Predictions of a model fitted to DFT for known or invented materials (not calculations).

When Pnma ZrGe(001) on F-43m TaRuSb(100) is calculated with ML-r2SCAN+rVV10 with HSE06 band edges (remark: this method failed a lab check), the ΦBn is 0.43 eV.

We ran ML-r2SCAN+rVV10 with HSE06 band edges on Cmce BaSiN₂ (010) on a F-43m InP (110) substrate and found that its valence band offset Ev(BaSiN₂) − Ev(InP) is 1.03 eV.

We ran ML-r2SCAN+rVV10 on amorphous Mg₀.₄₂Ti₀.₃₈Ga₀.₂Ox (remark: a learned potential made the glass) and found that its ρ is 3.87 g/cm3.

When CuPd (110) deposited on Ti-terminated Mn5Si3-structured Ti₅Si₃ (0001) is calculated with ML-r2SCAN+rVV10 (remark: this method failed a lab check), the interface separation energy is 3.96 J m-2.

We ran ML-r²SCAN on the (001) surface of Ag2ZnRuO4 (space group Pmma) and found that its γ_surf is 0.84 J m-2.

We ran ML-r2SCAN+U on Sn(SO4)2 (space group P21/c) (at 300 K) and found that its lattice thermal conductivity without isotope scattering is 1.45 W m-1 K-1.

When amorphous In57Si43 oxide is calculated with ML-r²SCAN (remark: a learned potential made the glass), the static relative permittivity εr is 10.2.

We ran ML-r²SCAN on monoclinic La₆Mn₃V₂W₇O₃₈ (space group P2₁, no. 4) and found that its average linear thermal expansion coefficient at room temperature is 7.6 ppm/°C.

We ran ML-r²SCAN on a single Fe ↔ Ir site swap in monoclinic Fe₃Ir₄ (space group C2/m, no. 12) (charge: 0) and found that its swap energy ΔE_swap for two nearby atoms is -0.06 eV.

We ran ML-r2SCAN with HSE06 band edges on the interface between RhTe₂ and InGaAs₂ (001) (remark: this method failed a lab check) and found that its ΦBn is 0.08 eV.

When Pd (001) deposited on spinel-structured MgGa₂O₄ (001) is calculated with ML-r2SCAN+rVV10 with HSE06 band edges, the ΦBn is 1.99 eV.

We ran ML-r²SCAN on monoclinic LiTiSbO₅ (space group C2/c, no. 15) and found that its valence-band hole effective mass is 2.99 mₑ.